Learned estimates of DFT results for materials that may not exist (not simulated directly):

According to ML-r2SCAN, PdSiO2 in P63/mmc has a rigidity modulus of 92 GPa.

According to an ML model of the study of adsorption in HSE06+D4 (starting from r2SCAN's structures), a (001)-oriented surface of TiNbGe in P4/nmm has a H* adsorption energy ΔE_ads (hybrid DFT, HSE06+D4) of -0.50 eV.

According to ML-r2SCAN, MgZr3CuPt2In2 in Amm2 has a formation energy per atom of -0.74 eV atom⁻¹.

At the ML model of a dielectric-dependent hybrid+SOC level, the interface of YGaO3 with SrTiO3, (001) orientation, at the in-plane lattice constant of AgNbO3 (remark: this method failed a lab check) shows a VBM of YGaO3 relative to SrTiO3 of -0.37 eV.